| Formula | Method | Remark | Effective work function [eV] |
|---|---|---|---|
| crystalline NbPt/a-ZrO$_{2}$ gate stack, interfacial oxygen 7 nm⁻² | ML-r²SCAN | a learned potential made the glass; this method failed a lab check | 4.4 |